Estimates for ideal, clean interfaces

formula & functional & remark & work of separation per unit area [J/m²] \\
\hline
V$_3$Sb(110) (Pm$\bar{3}$n)/LaSn$_3$(110) (Pm$\bar{3}$m) interface & surrogate r2SCAN+rVV10 & - & 3.72 \\
BaSrTi$_2$O$_6$(110) (I4mm) [perovskite (100)]/CaTiO$_3$(010) (Pnma) interface & surrogate r2SCAN+rVV10 & - & 2.89 \\
Fm-3m Rh(111) on Fdd2 PtF4(010) & surrogate r2SCAN+rVV10 & this method failed a lab check: work of separation & 2.52 \\
As(0001) (R$\bar{3}$m)/ScB$_2$(0001) (P6/mmm) interface & surrogate r2SCAN+rVV10 & - & 1.84 \\